Machine-learning estimates, not calculations

## monoclinic HfO2, F on the O site next to Mn at a Hf site
ML-HSE06 results
binding energy of the pair in charge state -2: 1.27 eV